These calculated values have been blurred a little, so none is exact

monoclinic HfO2, F_i-Lu_Hf
functional: approximate HSE06 hybrid DFT
remark: Lu_Hf–F_i(0) can rearrange into a lower defect; the host may rearrange around Lu_Hf–F_i(0); Lu_Hf–F_i can rearrange into a lower defect; F_i(+1) can rearrange into a lower defect; F_i can rearrange into a lower defect
E_b for (Lu_Hf-F_i)× formed from Lu_Hf′ + F_i• (isolated defects minus complex): 0.45 eV

α-quartz SiO2 (P3221), Sn on Si's site next to a vacancy of Si
functional: approximate HSE06 hybrid DFT
remark: Sn_Si–v_Si(-1) can rearrange into a lower defect; Sn_Si–v_Si(-2) can rearrange into a lower defect; Sn_Si–v_Si(-2) may not be converged; Sn_Si–v_Si can rearrange into a lower defect
double acceptor level (−/2−) above E_v: 4.59 eV

zinc-blende InP, H_i-Se_P
functional: approximate HSE06 hybrid DFT
E_b for (Se_P-H_i)× formed from Se_P• + H_i′ (isolated defects minus complex): 0.58 eV

fcc Ir, vacancy-mediated vanadium diffusion on the iridium sublattice
functional: approximate r2SCAN meta-GGA
3D migration barrier: 2.53 eV

wurtzite GaN, S_N-Be_Ga
functional: approximate HSE06 hybrid DFT
E_b for neutral defects (isolated defects minus complex): 4.17 eV

zinc-blende GaSb, v_Ga-Zn_Ga
functional: approximate HSE06 hybrid DFT
triple acceptor level (2−/3−) above E_v: 0.39 eV

3C-SiC (F-43m), B on C's site
functional: approximate HSE06 hybrid DFT
acceptor level (0/−) above E_v: 0.6 eV

zinc-blende CdTe, vacancy-mediated arsenic diffusion on the tellurium sublattice, 1+ charge state
functional: approximate HSE06 hybrid DFT
3D migration barrier: 2 eV

bixbyite In2O3 (Ia-3), Mg on In's site next to Si on In's site
functional: approximate HSE06 hybrid DFT
E_b for neutral defects (isolated defects minus complex): 2.09 eV

baddeleyite (ZrO2), Sc_Zr-N_O
functional: approximate HSE06 hybrid DFT
remark: N_O–Sc_Zr(+4) may not be converged; the host may rearrange around N_O–Sc_Zr(+3)
transition level (4+/3+) above E_v: 1.54 eV

beta-Si3N4, O_i-Al_Si
functional: approximate HSE06 hybrid DFT
remark: the host may rearrange around Al_Si–O_i(-3); the host may rearrange around O_i(-2)
E_b for n-type limit, E_F = E_c (isolated defects minus complex): -1.05 eV

bulk 2H-MoS2, interstitial vanadium diffusion, 2+ charge state, unpaired electrons: 3
functional: approximate r2SCAN meta-GGA
remark: r2SCAN's barrier changed by -0.14 eV from the smaller supercell to the larger, so it may not be converged in the cell's size
migration barrier in the (0 0 1) plane: 1.54 eV

corundum (Al2O3), Ti_Al-C_Al
functional: approximate HSE06 hybrid DFT
remark: C_Al–Ti_Al(0) has rearranged away from the named sites
E_b for (C_Al-Ti_Al)× formed from C_Al× + Ti_Al× (isolated defects minus complex): 1.76 eV

rutile SnO2, Zn_Sn-N_O
functional: approximate HSE06 hybrid DFT
triple donor level (3+/2+) above E_v: 1.33 eV

wurtzite AlN (No. 186), N_i-N_i
functional: approximate HSE06 hybrid DFT
double acceptor level (−/2−) above E_v: 3.55 eV

fluorite-type CaF2, interstitial silver diffusion, neutral charge state, unpaired electrons: 1
functional: approximate r2SCAN meta-GGA
3D migration barrier: 1.24 eV